Properties predicted by machine learning:

[ML-HSE06 with spin–orbit coupling] GaAs–SiSn (Sn fraction 0.25) heterointerface on a (110) Ge substrate (remark: this method failed a lab check): valence band offset E_v(first layer) − E_v(second layer) = -0.29 eV
[ML-HSE06 with spin–orbit coupling] HgCdS (Hg fraction 0.125)–ZnMgTe (Zn fraction 0.6875) heterointerface on a (001) ZnTe substrate (remark: this method failed a lab check): valence band offset E_v(first layer) − E_v(second layer) = -0.91 eV
[ML-HSE06 with spin–orbit coupling] In0.625Al0.375As0.9375Sb0.0625–Hg0.5Zn0.0625Mg0.4375Se heterointerface on a (001) InP substrate (remark: this method failed a lab check): valence band offset E_v(first layer) − E_v(second layer) = 0.69 eV
[ML-HSE06 with spin–orbit coupling] ZnCdSe (Zn fraction 0.1875)–CdTe heterointerface on a (001) GaSb substrate (remark: this method failed a lab check): valence band offset E_v(first layer) − E_v(second layer) = -0.93 eV
[ML-HSE06 with spin–orbit coupling] In0.1875Al0.0625Ga0.75As–Ge heterointerface on a (001) AlAs substrate (remark: this method failed a lab check): valence band offset E_v(first layer) − E_v(second layer) = -0.54 eV
[ML-HSE06 with spin–orbit coupling] CdSe–InGaSb (In fraction 0.25) heterointerface on a (001) ZnS0.3125Te0.6875 substrate (remark: this method failed a lab check): valence band offset E_v(first layer) − E_v(second layer) = -1.64 eV
[ML-HSE06 with spin–orbit coupling] Si0.5625Ge0.4375/In0.5Al0.5P on Ge(001) (remark: this method failed a lab check): valence band offset E_v(first layer) − E_v(second layer) = 0.88 eV
[ML-HSE06 with spin–orbit coupling] In0.3125Ga0.6875P/MgS on Ge(001) (remark: this method failed a lab check): valence band offset E_v(first layer) − E_v(second layer) = 2.12 eV
[ML-HSE06 with spin–orbit coupling] InGaSb (In fraction 0.125)–InAsSb (Sb fraction 0.125) heterointerface on a (110) In0.875Al0.125As substrate (remark: this method failed a lab check): valence band offset E_v(first layer) − E_v(second layer) = 0.52 eV
[ML-HSE06 with spin–orbit coupling] GaP/Zn0.4375Cd0.5625S0.6875Se0.3125 on GaAs(001) (remark: this method failed a lab check): valence band offset E_v(first layer) − E_v(second layer) = 0.86 eV
[ML-HSE06 with spin–orbit coupling] In0.4375Al0.5625As0.625P0.375–Al0.25Ga0.75As0.5Sb0.5 heterointerface on a (001) GaAs0.1875Sb0.8125 substrate (remark: this method failed a lab check): valence band offset E_v(first layer) − E_v(second layer) = -0.57 eV
[ML-HSE06 with spin–orbit coupling] AlGaAs (Al fraction 0.9375)–In0.0625Al0.625Ga0.3125As0.1875Sb0.8125 heterointerface on a (001) GaAs substrate (remark: this method failed a lab check): valence band offset E_v(first layer) − E_v(second layer) = -1.30 eV
[ML-HSE06 with spin–orbit coupling] In0.125Ga0.875Sb/GaSb on In0.875Al0.125As(001) (remark: this method failed a lab check): valence band offset E_v(first layer) − E_v(second layer) = 0.06 eV
[ML-HSE06 with spin–orbit coupling] In0.1875Al0.8125Sb/AlSb on InP(001) (remark: this method failed a lab check): valence band offset E_v(first layer) − E_v(second layer) = 0.15 eV
[ML-HSE06 with spin–orbit coupling] GaAsP (P fraction 0.1875)–GaAsP (P fraction 0.3125) heterointerface on a (001) GaAs substrate (remark: this method failed a lab check): valence band offset E_v(first layer) − E_v(second layer) = 0.03 eV
[ML-HSE06 with spin–orbit coupling] InGaAs (In fraction 0.6875)–GaAs heterointerface on a (001) GaSb substrate (remark: this method failed a lab check): valence band offset E_v(first layer) − E_v(second layer) = -0.22 eV
[ML-HSE06 with spin–orbit coupling] GaAs–AlGaP (Al fraction 0.3125) heterointerface on a (110) GaAs substrate (remark: this method failed a lab check): valence band offset E_v(first layer) − E_v(second layer) = 0.52 eV
[ML-HSE06 with spin–orbit coupling] In0.6875Ga0.3125As0.25P0.75/In0.6875Al0.3125As on InP(001) (remark: this method failed a lab check): valence band offset E_v(first layer) − E_v(second layer) = -0.14 eV
[ML-HSE06 with spin–orbit coupling] InGaAs (In fraction 0.25)–In0.5Ga0.5As0.875Sb0.125 heterointerface on a (001) In0.125Ga0.875As substrate (remark: this method failed a lab check): valence band offset E_v(first layer) − E_v(second layer) = -0.29 eV
[ML-HSE06 with spin–orbit coupling] InAsSb (Sb fraction 0.125)–Al0.75Ga0.25As0.25Sb0.75 heterointerface on a (001) InAs substrate (remark: this method failed a lab check): valence band offset E_v(first layer) − E_v(second layer) = -0.05 eV
[ML-HSE06 with spin–orbit coupling] AlGaN (Al fraction 0.4375)–AlInN (Al fraction 0.0625) heterointerface on a (10−10) GaN substrate (remark: this method failed a lab check): valence band offset E_v(first layer) − E_v(second layer) = -0.88 eV
[ML-HSE06 with spin–orbit coupling] GaAsP (P fraction 0.8125)–MgS heterointerface on a (001) AlAs0.1875P0.8125 substrate (remark: this method failed a lab check): valence band offset E_v(first layer) − E_v(second layer) = 2.15 eV
[ML-HSE06 with spin–orbit coupling] In0.8125Ga0.1875As0.3125P0.6875–AlAsSb (Sb fraction 0.9375) heterointerface on a (001) InAs substrate (remark: this method failed a lab check): valence band offset E_v(first layer) − E_v(second layer) = -0.27 eV
[ML-HSE06 with spin–orbit coupling] Ge–SiGe (Ge fraction 0.0625) heterointerface on a (001) GaAs substrate (remark: this method failed a lab check): valence band offset E_v(first layer) − E_v(second layer) = 0.57 eV
[ML-HSE06 with spin–orbit coupling] Si0.78125Ge0.15625Sn0.0625–SiGe (Ge fraction 0.875) heterointerface on a (001) InP substrate (remark: this method failed a lab check): valence band offset E_v(first layer) − E_v(second layer) = -0.33 eV
[ML-HSE06 with spin–orbit coupling] Al0.1875Ga0.8125As0.5P0.5–In0.3125Al0.125Ga0.5625As0.5Sb0.5 heterointerface on a (001) InAs0.5P0.5 substrate (remark: this method failed a lab check): valence band offset E_v(first layer) − E_v(second layer) = -0.29 eV
[ML-HSE06 with spin–orbit coupling] Ge–In0.125Al0.75Ga0.125P0.625Sb0.375 heterointerface on a (110) InAs substrate (remark: this method failed a lab check): valence band offset E_v(first layer) − E_v(second layer) = 0.70 eV
[ML-HSE06 with spin–orbit coupling] Si0.65625Ge0.3125Sn0.03125–In0.0625Al0.1875Ga0.75As0.75P0.25 heterointerface on a (001) Si0.3125Ge0.6875 substrate (remark: this method failed a lab check): valence band offset E_v(first layer) − E_v(second layer) = 0.23 eV
[ML-HSE06 with spin–orbit coupling] InGaN (In fraction 0.1875)–InAlN (In fraction 0.125) heterointerface on a (0001) AlN substrate (remark: this method failed a lab check): valence band offset E_v(first layer) − E_v(second layer) = 0.77 eV
[ML-HSE06 with spin–orbit coupling] AlAs0.125P0.75Sb0.125–InGaP (In fraction 0.5) heterointerface on a (001) AlP0.625Sb0.375 substrate (remark: this method failed a lab check): valence band offset E_v(first layer) − E_v(second layer) = -0.02 eV
[ML-HSE06 with spin–orbit coupling] Al0.5Ga0.5As0.125Sb0.875/In0.125Ga0.875Sb on GaSb(110) (remark: this method failed a lab check): valence band offset E_v(first layer) − E_v(second layer) = -0.33 eV
[ML-HSE06 with spin–orbit coupling] MgSSe (Se fraction 0.1875)–Zn0.5625Cd0.1875Mg0.25S0.3125Se0.6875 heterointerface on a (001) Zn0.75Cd0.25Se substrate (remark: this method failed a lab check): valence band offset E_v(first layer) − E_v(second layer) = -0.93 eV